Surrogate-model predictions

Formula & Symmetry & System & Theory & Remark & Result \\
\hline
HfZrO4 & Pc & interstitial Cr next to interstitial F, an ordered alloy & ML-hybrid DFT (HSE06) & shallow levels aren't counted & (0/−1) acceptor level above the valence band 3.91 eV \\
4H-SiC & P63mc & vanadium (V, which isn't a vacancy) on Si's site next to interstitial Na & estimated hybrid DFT (HSE06) & - & E$_{bind}$ for vanadium$_\text{Si}^{+1}$ + Na$_\text{i}^{+1}$ → (vanadium$_\text{Si}$-Na$_\text{i}$)$^{+2}$ (isolated defects minus complex) -0.05 eV \\